ML-r2SCAN meta-GGA predicts that orthorhombic LaY<sub>3</sub>Ta<sub>3</sub>O<sub>4</sub> [Ima2] has a shear sound velocity of 2.84 km s⁻¹. ML-r2SCAN meta-GGA predicts that Au2ZnAl9 [P4/mmm] has a width of the hyperbolic frequency range of 0.000 eV. ML-r²SCAN + spin-orbit coupling predicts that rhombohedral Na<sub>4</sub>CeAc<sub>3</sub>S<sub>8</sub> [R-3m] has a spin splitting of the conduction band of 0.0 meV. ML-r2SCAN meta-GGA predicts that triclinic ScBi<sub>2</sub>In [P-1] has a luminous transmittance of a 10 nm thick film of 17.0 %. ML-r²SCAN+U predicts that CaFeTeO6 [Pbcn] (at 300 K) has a lattice thermal conductivity at a grain size of 100 nm of 3.91 W/(m·K). ML-r2SCAN meta-GGA gives Ba5SrZn4 [P4/mmm] a longitudinal sound velocity of 2.77 km s⁻¹. ML-r2SCAN meta-GGA predicts that cubic TiNiPdSn [F-43m] has an electronic density of states at the Fermi level N(E<sub>F</sub>) of 0.581 per eV per atom. ML-r2SCAN meta-GGA gives the monoclinic Ba<sub>3</sub>B<sub>2</sub>S<sub>6</sub> (10-1) surface [C2/c] a tensile surface stress τ averaged over in-plane directions of 0.24 N/m. ML-r²SCAN and r²SCAN+rVV10 predicts that trigonal La<sub>2</sub>GeCl<sub>2</sub> [P-3m1] has a highest LO frequency of the IR-active modes of 239 cm⁻¹. ML-r²SCAN+rVV10 with HSE06 band edges gives the point defect V<sub>Sr</sub> in monoclinic Sr<sub>2</sub>MgAsP [P2<sub>1</sub>/m] (at the allowed chemical potentials that minimize its formation energy) (remark: further charges may be stable) a defect formation energy ΔH<sub>D</sub>,q (q = -1, E<sub>F</sub> = E<sub>V</sub>) of 3.62 eV. ML-r²SCAN+U gives orthorhombic CuAuCrS<sub>5</sub> [Pna2<sub>1</sub>] a volume per atom of 19.3 Å3/atom. ML-r2SCAN meta-GGA predicts that hexagonal Nb<sub>2</sub>V<sub>3</sub>Pt [P6<sub>3</sub>/mmc] has a highest magnetic moment on any atom of 0.377 μB. ML-r2SCAN meta-GGA predicts that orthorhombic Nb<sub>2</sub>Pt<sub>2</sub>Al [Cmmm] has an A^U of 0.99. ML-r2SCAN meta-GGA predicts that hexagonal Y<sub>3</sub>CuAl<sub>3</sub>Ge<sub>2</sub> [P-62m] has a mean imaginary part of the interband dielectric function from 800 to 2500 nm of 23.5. ML-HSE06 hybrid DFT gives Si12H12SbBr3N2 [P-1] an estimated E<sub>g</sub> (with SOC) of 2.62 eV. ML-HSE06 + spin-orbit coupling predicts that the In<sub>0.5625</sub>Al<sub>0.4375</sub>As/In<sub>0.875</sub>Al<sub>0.125</sub>P heterojunction, strained to GaAs<sub>0.9375</sub>Sb<sub>0.0625</sub> (001) has an estimated energy gap of In<sub>0.5625</sub>Al<sub>0.4375</sub>As of 1.35 eV.